Estimates for ideal, clean interfaces

According to ML-estimated r²SCAN+rVV10, a Ta5B6(010) [Cmmm]/AuSn4(110) [Ccce] stack has a work of separation of 2.83 J/m².

According to ML-estimated r²SCAN+rVV10, Fm-3m PtSn2(110) on R-3c LaCuO3(11-20) has a work of separation of 1.8 J/m².

According to ML-estimated r²SCAN+rVV10, a TbPO4(100) [I41/amd]/HfO2(111) [Fm-3m] stack has a work of separation of 1.47 J/m².

According to ML-estimated r²SCAN+rVV10, a Nb3Se4(10-10) [P63/m]/LaYO3(001) [Pnma] stack (remark: this method failed a lab check: work of separation) has a work of separation of 1.3 J/m².